Task: estimate the ML-HSE06 result for the point defect F_O in CaMgHf₂O₆ (calcium magnesium hafnium oxide) in C2/c (remark: further charges may be stable).
Answer: transition level above valence band (+1/0) 5.3 eV